# Machine-learning estimates for possibly hypothetical materials (not simulated directly)

TiAl(101) on ZrSi(111) (FeB structure) | ML-r2SCAN+rVV10 (remark: this method failed a lab check) | separation work: 3.08 J/m^2
CuZn(110) on Mg2SiO4(100) (olivine structure) | ML-r2SCAN+rVV10 (remark: this method failed a lab check) | separation work: 0.88 J/m^2
valentinite-structured antimony trioxide (100)/tungsten(110) interface | ML-r2SCAN+rVV10 (remark: this method failed a lab check) | separation work: 1.04 J/m^2
orthorhombic perovskite-structured sodium tantalate (120)/silver(001) interface | ML-r2SCAN+rVV10 (remark: this method failed a lab check) | separation work: 0.49 J/m^2